Estimates from a network trained on simulations for known or invented materials.

ML-r2SCAN shifted to the HSE06 gap run on La3LuO6 (Cmc21) finished: Abbe number (νd) = 40.2
ML-r2SCAN+rVV10 shifted to the HSE06 gap run on trigonal Ca2CdTc2Ge3Cl20 (P3, trigonal) finished: Abbe number (νd) = 10.9
ML-r2SCAN shifted to the HSE06 gap run on monoclinic ErCu(SeO3)2Cl (P21/c, monoclinic) finished: Abbe number (νd) = 36.8
ML-r2SCAN shifted to the HSE06 gap run on orthorhombic Na2TmWO4(PO4) (Ibca, orthorhombic) finished: Abbe number (νd) = 49.2
ML-r2SCAN shifted to the HSE06 gap run on triclinic Na5Ti2Si2O9(VO4) (P-1, triclinic) finished: Abbe number (νd) = 26.7
ML-r2SCAN shifted to the HSE06 gap run on orthorhombic SrCaBi4O8 (Imm2, orthorhombic) finished: Abbe number (νd) = 12.3
ML-r2SCAN shifted to the HSE06 gap run on triclinic Ba2MgAl3Rh3O12 (P1, triclinic) finished: Abbe number (νd) = 21.4
ML-r2SCAN shifted to the HSE06 gap run on La2W3O12 (C2/c) finished: Abbe number (νd) = 35.0
ML-r2SCAN+rVV10 shifted to the HSE06 gap run on triclinic Sn2H3CPO3Cl2 (P-1, triclinic) finished: Abbe number (νd) = 23.5
ML-r2SCAN shifted to the HSE06 gap run on tetragonal KNa2BN2 (I4/mmm, tetragonal) finished: Abbe number (νd) = 25.3
ML-r2SCAN+rVV10 shifted to the HSE06 gap run on trigonal K2Na3Zn5Br15 (P-3m1, trigonal) finished: Abbe number (νd) = 31.0
ML-r2SCAN shifted to the HSE06 gap run on rhombohedral K2SrBe2F8 (R-3m, rhombohedral) finished: Abbe number (νd) = 122
ML-r2SCAN+rVV10 shifted to the HSE06 gap run on orthorhombic ordered Ba0.5Sr0.5S (Pnma, orthorhombic) finished: Abbe number (νd) = 16.9
ML-r2SCAN shifted to the HSE06 gap + SOC run on orthorhombic Rb2BiMoO4(PO4) (Ibca, orthorhombic) finished: Abbe number (νd) = 27.6
ML-r2SCAN shifted to the HSE06 gap + SOC run on monoclinic Sb2(SeO4)(BrO3)2 (C2/c, monoclinic) finished: Abbe number (νd) = 23.8
ML-r2SCAN shifted to the HSE06 gap run on La4LuBiV6O24 (I-4m2) finished: Abbe number (νd) = 25.4
ML-r2SCAN shifted to the HSE06 gap run on Rb3Sr2BiO6 (C2/m) finished: Abbe number (νd) = 16.9
ML-r2SCAN shifted to the HSE06 gap + SOC run on Fr2GaF5 (P4/mmm) finished: Abbe number (νd) = 81
ML-r2SCAN shifted to the HSE06 gap run on triclinic Ti3O5(TeO3) (P1, triclinic) finished: Abbe number (νd) = 21.0
ML-r2SCAN+rVV10 shifted to the HSE06 gap run on triclinic C11H15FO5 (P-1, triclinic) finished: Abbe number (νd) = 37.7
ML-r2SCAN+rVV10 shifted to the HSE06 gap run on triclinic Si14H14CuCl2N2O4 (P-1, triclinic) finished: Abbe number (νd) = 16.1
ML-r2SCAN+rVV10 shifted to the HSE06 gap run on K4Na2MgBr8 (Fm-3m) finished: Abbe number (νd) = 37.0
ML-r2SCAN+rVV10 shifted to the HSE06 gap run on PbGa4O8 (C2/m) finished: Abbe number (νd) = 22.8
ML-r2SCAN+rVV10 shifted to the HSE06 gap run on triclinic TcH17C10Br2O7 (P-1, triclinic) finished: Abbe number (νd) = 21.6
ML-r2SCAN+rVV10 shifted to the HSE06 gap run on triclinic C9H16Al9NiO (P-1, triclinic) finished: Abbe number (νd) = 18.2
ML-r2SCAN+rVV10 shifted to the HSE06 gap run on triclinic B8H6ClNO4 (P-1, triclinic) finished: Abbe number (νd) = 32.0
ML-r2SCAN+rVV10 shifted to the HSE06 gap run on rhombohedral CsInAl2Br8 (R-3, rhombohedral) finished: Abbe number (νd) = 24.9
ML-r2SCAN+rVV10 shifted to the HSE06 gap run on rhombohedral Bi6SeO12 (R-3, rhombohedral) finished: Abbe number (νd) = 13.6
ML-r2SCAN+rVV10 shifted to the HSE06 gap run on orthorhombic Cu(SeH3)2Cl2 (Cmcm, orthorhombic) finished: Abbe number (νd) = 10.1
ML-r2SCAN shifted to the HSE06 gap run on orthorhombic ordered Sr0.5Ca0.5F2 (Pnma, orthorhombic) finished: Abbe number (νd) = 111
ML-r2SCAN shifted to the HSE06 gap run on monoclinic Cs3HfF7 (Cm, monoclinic) finished: Abbe number (νd) = 87
ML-r2SCAN shifted to the HSE06 gap run on tetragonal ordered Mg0.625Zn0.375O (P4/mmm, tetragonal) finished: Abbe number (νd) = 46.5